- ordered Sn0.9375Si0.0625O2 [Fmmm, orthorhombic]: ML-r2SCAN electron effective mass 0.236 mₑ
- Pb6HfO8 [F-43m]: ML-HSE06 with spin-orbit coupling where it matters, over all directions electron effective mass 0.53 mₑ
- F6 Li1 Ru1 [R-3, rhombohedral]: ML-r2SCAN electron effective mass 23.2 mₑ
- C15H14O4 [P-1]: ML-r²SCAN+rVV10 electron effective mass 7.9 mₑ
- Br3 Cl7 Ge2 K3 Nd1 [P-1, triclinic]: ML-r²SCAN+rVV10 electron effective mass 1.14 mₑ
- F6 La1 Rh1 [R3, rhombohedral]: ML-r²SCAN+U electron effective mass 3.8 mₑ
- Bi2 K3 Te6 Y1 [C2/m, monoclinic]: ML-r²SCAN+rVV10 electron effective mass 0.46 mₑ
- Lu12 O28 Os1 Ta3 [C2, monoclinic]: ML-r2SCAN electron effective mass 15.0 mₑ